# A fitted model's guesses for possibly hypothetical materials (not first-principles results)

When Os on top of CdZnTe2(110) is calculated with ML-DFT (r2SCAN), the interface energy is 2.1 J/m2. When ZrRu on Ga2AsSb(110) is calculated with ML-DFT (r2SCAN), the interface energy is 0.5 J/m2. We ran ML-DFT (r2SCAN) on AuGa2 on top of AlP(001) and found that its interface energy is 0.8 J/m2. We ran ML-DFT (r2SCAN) on Ti3Sb on top of AlP(001) and found that its interface energy is 0.2 J/m2. We ran ML-DFT (r2SCAN) on Sc on c-BN(001) and found that its interface energy is 0.2 J/m2. When Mg on top of AlP(001) is calculated with ML-DFT (r2SCAN), the interface energy is 0.2 J/m2. We ran ML-DFT (r2SCAN) on ScPd on top of 4H-SiC(000-1) and found that its interface energy is 1.5 J/m2. When α-FeSi2 on top of In2AsP(110) is calculated with ML-DFT (r2SCAN), the interface energy is 1.7 J/m2. We ran ML-DFT (r2SCAN) on IrSi on top of GaAs(110) and found that its interface energy is 1.3 J/m2. We ran ML-DFT (r2SCAN) on ZrPd3 on top of c-BN(110) and found that its interface energy is 3.8 J/m2. We ran ML-DFT (r2SCAN) on ZrH on top of AlN(0001) and found that its interface energy is 1.5 J/m2. We ran ML-DFT (r2SCAN) on ZrIr2 on top of InP(001) and found that its interface energy is 0.4 J/m2.